Neural-network predictions for possibly hypothetical materials.

With ML-r²SCAN+rVV10 with HSE06 band edges, we obtain for P2_1 HfZrO4 (001) [ferroelectric hafnia (100)] covered by P6_3/mmc Hf (0001) (remark: this method failed a lab check) an n-type Schottky barrier height of 1.10 eV.